We used a machine-learned model to estimate what the named method would give for every value below; these are not calculations or measurements. Some random noise has been added.

For reference, the ML-estimated r2SCAN+rVV10 relaxed work of adhesion for delafossite-type PtCoO2(01-12) covered first with a sheet density of 4.3e14 Cl atoms per cm² and then with Co(0001) (remark: this method has passed no lab check, and failed one on pairs that react) is 0.6 J/m2.
The table lists the ML-estimated r2SCAN+rVV10 interfacial work of separation (both surfaces relaxed, impurity retained by the one that binds it more strongly) for the Cu(001)/valentinite-type Sb2O3(100) stack with 6.0 atoms/nm² of C between the layers (remark: this method failed a lab check: a work of adhesion's change between two substrates) as 0.36 J/m2.
Within ML-estimated r2SCAN, the interfacial work of separation for Rh(111) on Sr-ended SrHfO3(101) (orthorhombic perovskite structure) with 7.5e14 H atoms per square centimetre between them (remark: not checked against measurements) comes to 0.99 J/m2.
The predicted relaxed work of separation for Cu(111) on Ti-ended Ti2SC(0001) (211 MAX structure) with O at an areal density of 9.7 nm^-2 where the two meet (remark: not checked against measurements), using ML-estimated r2SCAN, is 0.8 J/m².
For the relaxed work of adhesion for the Ni(111)/ZrO2(111) (baddeleyite structure) interface with an amount of O equivalent to 1/4 ML (remark: not checked against measurements), the ML-estimated r2SCAN value is 0.9 J/m2.
For the TiN(001)/B-ended Ta2B(001) (CuAl2 structure) boundary decorated with C at 3.0 atoms per nm² (remark: this method has passed no lab check, and failed one on pairs that react), the relaxed work of separation at the ML-estimated r2SCAN+rVV10 level of theory is 2.42 J/m².
ML-estimated r2SCAN+rVV10 | Al(111) on B-ended aluminium diboride-type HfB2(0001) with O at a dose of 1.2e15 cm^-2 trapped beneath the film (remark: this method has passed no lab check, and failed one on pairs that react) | relaxed film-substrate work of separation | 1.7 J/m²
